Values estimated by a neural network (not calculations).

When monoclinic La4CoGe (space group #15) is calculated with ML-r2SCAN meta-GGA, the saturation magnetic polarisation Js is 0.03 T.

When monoclinic Pr8Sc23CrO48 (space group #7) is calculated with ML-r2SCAN meta-GGA (remark: 4f moments left out), the saturation magnetic polarisation Js is 0.04 T.

We ran ML-r2SCAN meta-GGA on monoclinic Y8V7MoO32 (space group #5) and found that its saturation magnetic polarisation Js is 0.02 T.

We ran ML-r2SCAN+U+rVV10 on Sr3CrTi2O9 (space group C2/m) and found that its saturation magnetic polarisation Js is 0.00 T.

When ZrTiNbVGe4 (space group Fm-3m) is calculated with ML-r2SCAN meta-GGA, the saturation magnetic polarisation Js is 0.00 T.

When monoclinic Mn6Co4ReRh4 (space group #12) is calculated with ML-r2SCAN meta-GGA, the saturation magnetic polarisation Js is 0.73 T.

We ran ML-r2SCAN meta-GGA on tetragonal TaMoC (space group #129) and found that its saturation magnetic polarisation Js is 0.02 T.

We ran ML-HSE06 hybrid DFT on trigonal InCdVF6 (space group #163) and found that its saturation magnetic polarisation Js is 0.15 T.